A fitted model's guesses (not simulated directly)

melt-quenched amorphous In<sub>36</sub>Ge<sub>21</sub>Te<sub>13</sub>S<sub>30</sub> (at.%)
functional: ML-r2SCAN+rVV10
remark: a learned potential made the glass
E<sub>form</sub>: -0.29 eV/atom

YTi3N2 [P63/mmc], (10-11) surface
functional: ML-DFT-r2SCAN
E<sub>surf</sub>: 1.76 J/m²

BaRu<sub>4</sub>Ag<sub>6</sub> [I-42m], neutral Ru vacancy (V<sub>Ru</sub>), Ru-rich
functional: ML-DFT-r2SCAN
E<sub>f</sub>: 1.02 eV

AlSc<sub>3</sub>O<sub>6</sub> [P2<sub>1</sub>/m], O vacancy (V<sub>O</sub>)
functional: ML-r2SCAN with HSE06 band edges
remark: further charges may be stable
(+/0) defect level above the top of the valence band: 4.17 eV

BiLuTe [P-3m1], (01-13) surface plane
functional: ML-RPBE
DFT (RPBE) adsorption energy for C*: 3.82 eV

Pnma Sn<sub>2</sub>S<sub>3</sub>(101)/R-3m BaTiF<sub>6</sub>(01-12) heterointerface
functional: ML-r2SCAN+rVV10 with HSE06 band edges
VBM of Sn<sub>2</sub>S<sub>3</sub> relative to BaTiF<sub>6</sub>: 5.24 eV

Al<sub>6</sub>CoBi<sub>2</sub> [P-62m]
functional: ML-PBEsol with spin–orbit coupling
resistivity ρ at 300 K: 31.5 uOhm cm

film of CuAu(101) on rhombohedral MoB2-type MoB<sub>2</sub>(01−12)
functional: ML-r2SCAN+rVV10
remark: this method failed a lab check
ideal work of separation: 2.92 J/m²

film of Pd(111) on molybdite-type MoO<sub>3</sub>(100)
functional: ML-r2SCAN+rVV10
remark: this method failed a lab check
ideal work of separation: 0.72 J/m²

Os7H3PO4Cu [Pbcm]
functional: ML-r2SCAN+rVV10
bulk modulus B: 190 GPa

PbHfSe<sub>3</sub> [Pbam]
functional: ML-DFT-HSE06
electronic contribution to the dielectric constant: 9.3

Ra<sub>2</sub>MgH<sub>6</sub> [Fm-3m]
functional: ML-DFT-r2SCAN
E<sub>form</sub>: -0.49 eV/atom